# Approximate values from a learned model for known or invented materials

Calculations on orthorhombic Ge2 Pt1 Sm1 (space group Cmcm, no. 63) with ML-r2SCAN meta-GGA yield a C44 of 45.1 GPa.

Calculations on orthorhombic Ba3 La1 Pt2 (space group Pmc2₁, no. 26) with ML-r2SCAN meta-GGA yield an electronic DOS at the Fermi energy of 0.81 per eV per atom.

With ML-r2SCAN meta-GGA, we obtain for hexagonal Al2 Ca1 (space group P6₃/mmc, no. 194) a C33 of 120 GPa.

Calculations on monoclinic Ga2 Hf1 O6 S1 (space group P2₁/c, no. 14) with ML-r2SCAN+rVV10 yield a predicted minimum vertical gap between the valence and conduction bands of 3.80 eV.

Calculations on Sc8Cd6AgAu (space group P4mm) with ML-r2SCAN meta-GGA yield a −Re(ε)/Im(ε) at a wavelength of 633 nm of 0.08.

Calculations on In3Te2PdS6N4 (space group P-4m2) with ML-r2SCAN meta-GGA yield an ε_2 at 2 eV excluding the intraband (Drude) term of 4.32.

Calculations on monoclinic Cu3 K1 Mo1 S4 (space group P2, no. 3) with ML-r2SCAN meta-GGA yield a mass per unit volume of 3.79 g/cm^3.

With ML-r2SCAN+rVV10 shifted to the HSE06 gap, we obtain for BaMoSe3Cl (space group P3m1) a double refraction for 589 nm light of 0.76.